Estimated by a model fitted to DFT

At the ML-estimated r²SCAN+rVV10 level, YMg(110) [Pm-3m] covered by Mo<sub>3</sub>Te<sub>4</sub>(10-11) [R-3] shows a work of separation of 1.9 J m-2.
According to ML-estimated r²SCAN+rVV10, BiTi<sub>8</sub>O<sub>7</sub>(010) [Cmmm] covered by Mg(0001) [P6<sub>3</sub>/mmc] has a work of separation of 1.1 J m-2.
According to ML-estimated r²SCAN+rVV10, Ni(001) on TeO<sub>2</sub>(101) (remark: this method failed a lab check: a work of adhesion's change between two substrates) has a work of separation of 1.5 J m-2.
According to ML-estimated r²SCAN+rVV10, PdTe(10-10) [P6<sub>3</sub>/mmc] covered by YSi<sub>2</sub>(10-10) [P6/mmm] has a work of separation of 1.3 J m-2.
At the ML-estimated r²SCAN+rVV10 level, P63/mmc Dy(10-10) on Pm-3m YZn(100) shows a work of separation of 2.5 J m-2.
According to ML-estimated r²SCAN+rVV10, tetragonal Cu2ZnGeS4(001) on top of cubic LaN(100) has a work of separation of 1.4 J m-2.
At the ML-estimated r²SCAN+rVV10 level, TiAl(101) on HfC(001) (remark: this method has passed no lab check, and failed one on pairs that react) shows a work of separation of 2.5 J m-2.
At the ML-estimated r²SCAN+rVV10 level, In<sub>6</sub>WO<sub>12</sub>(0001) [R-3] covered by CoPt(101) [P4/mmm] (remark: this method failed a lab check: work of separation) shows a work of separation of 1.2 J m-2.
At the ML-estimated r²SCAN+rVV10 level, Pm-3m SrHg(100) on Cmcm La3TaO7(001) (remark: this method failed a lab check: work of separation) shows a work of separation of 0.9 J m-2.
At the ML-estimated r²SCAN+rVV10 level, AgAlTe<sub>2</sub>(110) [I-42d] covered by TiSi(110) [Pnma] (remark: this method failed a lab check: work of separation) shows a work of separation of 1 J m-2.
According to ML-estimated r²SCAN+rVV10, PdP<sub>2</sub>O<sub>6</sub>(010) [Pmna] covered by AuSn<sub>4</sub>(010) [Ccce] (remark: this method failed a lab check: work of separation) has a work of separation of 0.6 J m-2.
According to ML-estimated r²SCAN+rVV10, Co<sub>2</sub>MnSi(211) [Fm-3m] covered by Ag<sub>3</sub>Sn(021) [Pmmn] has a work of separation of 2.5 J m-2.
At the ML-estimated r²SCAN+rVV10 level, MgF<sub>2</sub>(110) [P4<sub>2</sub>/mnm] covered by AgScO<sub>2</sub>(0001) [R-3m] shows a work of separation of 0.4 J m-2.
At the ML-estimated r²SCAN+rVV10 level, SrWO<sub>4</sub>(001) [I4<sub>1</sub>/a] covered by CdCN<sub>2</sub>(01-12) [R-3m] shows a work of separation of 0.6 J m-2.
According to ML-estimated r²SCAN+rVV10, BaGeO<sub>3</sub>(001) [P2<sub>1</sub>2<sub>1</sub>2<sub>1</sub>] covered by CdAs<sub>2</sub>(110) [I4<sub>1</sub>22] has a work of separation of 0.8 J m-2.
According to ML-estimated r²SCAN+rVV10, Fm-3m ZrB12(110) on P21/c Sr2B2O5(001) (remark: this method failed a lab check: work of separation) has a work of separation of 1.6 J m-2.
At the ML-estimated r²SCAN+rVV10 level, HfGeO<sub>4</sub>(001) [I4<sub>1</sub>/a] covered by ZrB<sub>12</sub>(100) [Fm-3m] (remark: this method failed a lab check: work of separation) shows a work of separation of 1.7 J m-2.
At the ML-estimated r²SCAN+rVV10 level, WN(10-10) [P-6m2] covered by PrMg(111) [Pm-3m] shows a work of separation of 2.7 J m-2.
At the ML-estimated r²SCAN+rVV10 level, K(100) [Im-3m] covered by Nb<sub>3</sub>Pt(111) [Pm-3n] shows a work of separation of 1.2 J m-2.
At the ML-estimated r²SCAN+rVV10 level, Pm-3m ZrRu(110) on R-3m Ba3V2O8(01-12) (remark: this method failed a lab check: work of separation) shows a work of separation of 1.3 J m-2.
According to ML-estimated r²SCAN+rVV10, K<sub>3</sub>OI(100) [Pm-3m] covered by IrSi(011) [Pnma] (remark: this method failed a lab check: work of separation) has a work of separation of 2.2 J m-2.
According to ML-estimated r²SCAN+rVV10, Ba<sub>2</sub>ZnN<sub>2</sub>(101) [I4/mmm] covered by Nb<sub>3</sub>Si<sub>2</sub>(100) [P4/mbm] (remark: this method failed a lab check: work of separation) has a work of separation of 2.6 J m-2.
At the ML-estimated r²SCAN+rVV10 level, Al(001) on N-ended Ta<sub>2</sub>N(−12−11) (remark: this method has passed no lab check, and failed one on pairs that react) shows a work of separation of 2.7 J m-2.
According to ML-estimated r²SCAN+rVV10, BaAl<sub>2</sub>O<sub>4</sub>(0001) [P6<sub>3</sub>22] covered by YPd<sub>3</sub>(111) [Pm-3m] (remark: this method failed a lab check: work of separation) has a work of separation of 1.7 J m-2.